# Output of a DFT surrogate for possibly hypothetical materials (not simulated directly)

## Ba3Ge2Si2Se in Ima2, neutral selenium vacancy, selenium-rich environment
ML-r2SCAN+rVV10 results
formation energy: 4.53 eV

## BaZr0.5Sn0.5O3/BaSn0.25Ge0.75O3 on PbHf0.75Ti0.25O3(001)
an ML model of a dielectric-dependent hybrid + spin-orbit coupling results
remark: this method failed a lab check
valence-band offset (BaZr0.5Sn0.5O3 minus BaSn0.25Ge0.75O3): -0.51 eV

## Ca4Nb3 in P2/m
ML-r2SCAN meta-GGA results
estimated E_g: 0.00 eV

## TiAl2CuS5 in Pmmm
ML-r2SCAN+rVV10 results
estimated E_g: 0.00 eV